Estimates for ideal, clean interfaces

AuSn(101̄0)/Mo(100) junction | ML-r²SCAN+rVV10 | separation work: 3.2 J m-2
Fd-3m LuIr2(100) on Cmcm Ta3N5(110) | ML-r²SCAN+rVV10 (remark: this method failed a lab check: work of separation) | separation work: 3 J m-2